Machine-learning estimates for materials that may not exist (not calculations):

Calculations on Ag2NiSnS4 (silver nickel tin sulfide) [C2] with ML-r²SCAN yield a splitting between the lowest CB and the next like-spin CB of 0.16 eV. Calculations on BaSr3Cu8(BO3)8 [P222] with ML-r²SCAN yield a splitting between the lowest CB and the next like-spin CB of 0.01 eV. Calculations on C5H4BrClCuN [P21/c] with ML-r²SCAN+rVV10 yield a splitting between the lowest CB and the next like-spin CB of 0.01 eV. With ML-r²SCAN, we obtain for K4Pa3UN8 (potassium protactinium uranium nitride) [R-3m] a splitting between the lowest CB and the next like-spin CB of 0.01 eV. With ML-r²SCAN, we obtain for CeAl24Ir7O48 (cerium aluminum iridium oxide) [P3m1] a splitting between the lowest CB and the next like-spin CB of 0.01 eV. Calculations on Gd3ZnInS7 (gadolinium zinc indium sulfide) [P6_3] with ML-r²SCAN yield a splitting between the lowest CB and the next like-spin CB of 0.01 eV. Calculations on NaZnGdF6 [P3] with ML-r²SCAN yield a splitting between the lowest CB and the next like-spin CB of 0.05 eV. Calculations on ZnFeAs2O7 [P2_1/c] with ML-r²SCAN+U yield a splitting between the lowest CB and the next like-spin CB of 1.29 eV.